Estimates, from a fitted model

Columns: ML-estimated E_g [eV]; ML-estimated mean atomic volume [Å³ per atom]
Cd3.98Mg0.02Sb2Cl3 is 1.91, 28
Be2SiSe4 is 3.07, 20
Sr3N2 is 0.99, 23
As2S2.25Se0.75 (#14) is 2.21, 24
CuPtRh0.94Co0.06S4 is 0.56, 17.1
In2SiO5 is 4.55, 12.3
Ga1.8Cu0.2Se2.2 is 1.80, 24
In0.06As0.94OsS is 1.19, 16.4
Ba2N2O7F2 is 4.42, 14.6
KInSe1.99S0.01 is 2.58, 30
K5SiAs3 is 1.33, 31
Mg2AlAgS4 is 3.52, 22
Cs2SnI0.2Cl5.8 is 4.13, 31
Ho3Mg0.5SiS6.65Se0.35 is 2.64, 21
Tb0.03Ne0.97 is 16.06, 18.6
Ag3SBr0.4I0.6 is 1.01, 23
Li2Se0.8S0.2 is 3.72, 17.4
Li0.96Cu0.04SbSe2 is 0.80, 24
Cd0.06In0.9Te0.1As0.94 is 0.55, 28
AuLuSe2 is 1.79, 25
Zn0.5Ba1.5TaN3 is 2.37, 17.1
Na6YTi2AlO10 is 4.01, 12.5
Ba0.94Hg0.06S is 3.46, 32
AlZn2PN4 is 4.17, 10.5